Machine-learning estimates, not calculations

[estimated r2SCAN+rVV10] titanium aluminide (001)/titanium monoboride (210) stack: work of separation (WoS) = 4.2 J/m2